Estimated by a model fitted to DFT

Crystal, Method, Remark, Work of separation [J/m²]
Tm(0001) covered by Ta(111), surrogate r2SCAN+rVV10, -, 3.4
ZnRh₂O₄(100) covered by Cr₃Si(100), surrogate r2SCAN+rVV10, this method failed a lab check: work of separation, 4.7
F-43m AlP(110) on P42/mnm ZnF2(100), surrogate r2SCAN+rVV10, -, 1.6
AgAlSe₂(110) covered by RuB₂(110), surrogate r2SCAN+rVV10, this method failed a lab check: work of separation, 1.4
YOF(0001) covered by VIr₃(110), surrogate r2SCAN+rVV10, this method failed a lab check: work of separation, 0.7
MgO(100) covered by AgInO₂(011̄2), surrogate r2SCAN+rVV10, -, 0.9
Cu₃NbSe₄(110) covered by Ba₃SnO(100), surrogate r2SCAN+rVV10, this method failed a lab check: work of separation, 1.5
MgSiAs₂(101) covered by Cs(100), surrogate r2SCAN+rVV10, this method failed a lab check: work of separation, 1.1